1. tetragonal Pt$_{6}$PdGe (#123): ML-r2SCAN plasmonic quality −ε1/ε2 at 633 nm 0.36
2. hexagonal Ni$_{15}$Zn$_{7}$Y$_{7}$ (#194): ML-r2SCAN absorption of a small sphere in water (700 to 1350 nm) 4.25 μm²/μm³
3. LaCd (110) (Pm$\bar{3}$m)/LaLuO$_{3}$ (100) (Pnma) stack: ML-r2SCAN+rVV10 with HSE06 band edges (remark: this method failed a lab check) hole barrier 4.30 eV
4. monoclinic Pd$_{16}$Co$_{3}$In$_{8}$Al$_{6}$ (#12): ML-r2SCAN absorption of a small sphere in water (700 to 1350 nm) 4.81 μm²/μm³